Ti2Zr4Ga3C3 (C2/c) | ML-r2SCAN | elastic constant C13 74 GPa
intermetallic HfIr3Ag2 (P4/mmm) | ML-r2SCAN | elastic constant C13 167 GPa
Cr13H8Br2O (C2/c) | ML-r²SCAN+rVV10 | elastic constant C13 28 GPa
ThMn2Si2 (thorium manganese silicide) (I4/mmm) | ML-r2SCAN | elastic constant C13 65 GPa
V4ZnGeC2 (P-6m2) | ML-r2SCAN | elastic constant C13 124 GPa
Sr2AgAu4Ge3 (strontium silver gold germanide) (P-4m2) | ML-r2SCAN | elastic constant C13 74 GPa
intermetallic Ba2AgAl (P63/mmc) | ML-r2SCAN | elastic constant C13 6 GPa
TiGePRh8 (Amm2) | ML-r2SCAN | elastic constant C13 190 GPa
Zr2GaNi2Pd2Pt4 (P-62m) | ML-r2SCAN | elastic constant C13 152 GPa
Si2S5 (P-1) | ML-r²SCAN+rVV10 | elastic constant C13 7 GPa
intermetallic Mg5Pd (I4/mmm) | ML-r2SCAN | elastic constant C13 42 GPa
Y2U3PtSi4 (P-4m2) | ML-r2SCAN | elastic constant C13 65 GPa